Machine-learning estimates, not calculations

When a complex of substitutional carbon on the zirconium sublattice and yttrium substituting for zirconium in monoclinic ZrO2 is calculated with ML-HSE06 (remark: shallow levels aren't counted), the ε(0/-1) referenced to the valence band edge is 1.09 eV.
When the 1NN complex of F at a site normally held by N with the Fe interstitial in sinoite (Si2N2O) is calculated with surrogate HSE06 (remark: shallow levels aren't counted), the E(+1/0) − E_VBM is 3.18 eV.